Machine-learning estimates, not calculations

{"formula": "monoclinic HfO2", "sg": "P21/c", "case": "one F atom in an interstitial position paired with Te on the O sublattice at nearest-neighbour distance", "xc": "surrogate HSE06", "association energy for Te_O(+6) + F_i(-1) → Te_O–F_i(+5) [eV]": 2.76}